# Surrogate-model predictions for known or invented materials (not calculations)

Within ML-DFT (r2SCAN), Hf₁₅Cr₁₂Pd₂Se₁₉ in P6₃mc, No. 186 is found to have a states at Fermi level of 0.283 per eV per atom.
CaHfN in P4/nmm was studied in ML-r2SCAN+rVV10, where its states at Fermi level equals 0.336 per eV per atom.
La₂MgPaSn₂As₂Rh₆ in Pmmm, No. 47 was studied in ML-DFT (r2SCAN), where its states at Fermi level equals 0.523 per eV per atom.
Zr5MnGe2Sb2As2 in P-42m was studied in ML-DFT (r2SCAN), where its states at Fermi level equals 0.360 per eV per atom.
Ba₂SrLi₈Tl₄O₃ in P4/mmm, No. 123 was studied in ML-DFT (r2SCAN), where its states at Fermi level equals 0.232 per eV per atom.
HfTi₂Pd in Cmmm, No. 65 was studied in ML-DFT (r2SCAN), where its states at Fermi level equals 0.79 per eV per atom.
Sc₅Ti₅Mn₅Se₃O₂ in I-4, No. 82 was studied in ML-DFT (r2SCAN), where its states at Fermi level equals 0.501 per eV per atom.
TiSeS in F-43m, No. 216 was studied in ML-DFT (r2SCAN), where its states at Fermi level equals 0.061 per eV per atom.